Calculated results with some random noise added

Crystal  Symmetry  System  Method  Remark  Result
monoclinic ZrO2  P21/c  Ge_Zr-Hf_Zr complex  approximate HSE06  -  binding energy evaluated at the conduction band's bottom -0.31 eV
rutile GeO2  -  nearest-neighbour configuration of Sb occupying one Ge site and the As_Ge substitutional defect  approximate HSE06  -  neutral complex dissociation energy 0.23 eV
alpha-Al2O3  -  Zr_Al substitutional defect in the first coordination shell of Y occupying one Al site  approximate HSE06  some electrons of Y_Al–Zr_Al(-3) may be the host's own  complex binding energy for total charge -3 1.07 eV
2H-MoS2  P63/mmc  nearest-neighbor pair of a sulfur vacancy and a sulfur vacancy  approximate HSE06  -  E_B (neutral) -0.06 eV
InGaZnO4  P2/m  1NN complex of the O vacancy with substitutional N on the O site, an ordered alloy  approximate HSE06  the host may rearrange around N_O–v_O(+4); N_O–v_O(+4) may not be converged; the host may rearrange around N_O(+2)  complex binding energy, N_O(+2) + v_O(+2) → N_O–v_O(+4) -0.25 eV
2H-AlN  -  nearest-neighbour pair of substitutional Ti on the Al site and the Hf-on-Al substitution  approximate HSE06  -  defect-pair binding energy for Hf_Al(0) + Ti_Al(-1) → Hf_Al–Ti_Al(-1) 1.03 eV
diamond cubic Si  Fd-3m  Zn on Si's site next to interstitial O  approximate HSE06  -  fixed-charge binding energy (q = -1) 0.11 eV
HfO2  Pca21  Ti substituting for Hf and the N_O substitutional defect side by side  approximate HSE06  -  binding energy (positive if they attract) (N_O(-1) + Ti_Hf(-2) → N_O–Ti_Hf(-3)) 0.03 eV